Rough figures, taken from calculations and perturbed at random

## polar orthorhombic hafnium(IV) oxide (No. 29), (N_O + Sr_Hf) complex
approximate HSE06 results
ε(0/−1) − Ev: 2.07 eV

## HfZrO4 (Pc), Ta on Hf's site next to interstitial O, an ordered alloy
approximate HSE06 results
remark: the host may rearrange around Ta_Hf–O_i(-3)
ε(−2/−3) − Ev: 4.71 eV

## beta-trisilicon tetranitride (No. 176), (B_Si + C_N) complex
approximate HSE06 results
ε(+1/0) − Ev: 1.23 eV

## cubic diindium trioxide, (N_O + V_In) complex
approximate HSE06 results
ε(+2/0) − Ev: 2.09 eV

## monoclinic gallium sesquioxide, (Li_Ga + Li_Ga) complex
approximate HSE06 results
ε(0/−1) − Ev: 1.76 eV

## wurtzite zinc monoxide, (Mg_Zn + S_O) complex
approximate HSE06 results
ε(+2/0) − Ev: 0.32 eV

## C-type yttrium sesquioxide, (Ge_Y + V_Y) complex
approximate HSE06 results
remark: Ge_Y–v_Y(-4) may not be converged
ε(−2/−4) − Ev: 4.92 eV

## 2H-tungsten(IV) sulfide, (N_S + V_S) complex
approximate HSE06 results
ε(+1/0) − Ev: 0.47 eV

## α-aluminum(III) oxide (No. 167), (C_Al + N_O) complex
approximate HSE06 results
ε(−2/−3) − Ev: 7.76 eV

## 2H-aluminium nitride, (Hf_Al + V_Al) complex
approximate HSE06 results
ε(−1/−2) − Ev: 2.29 eV

## monoclinic zirconium(IV) oxide, (Mg_Zr + Sr_Zr) complex
approximate HSE06 results
remark: the host may rearrange around Mg_Zr–Sr_Zr(0); the host may rearrange around Mg_Zr–Sr_Zr(-2)
ε(0/−2) − Ev: 0.72 eV

## α-quartz silicon(IV) oxide (No. 154), (Hf_Si + K_i) complex
approximate HSE06 results
remark: the host may rearrange around Hf_Si–K_i(-1)
ε(+1/−1) − Ev: 6.37 eV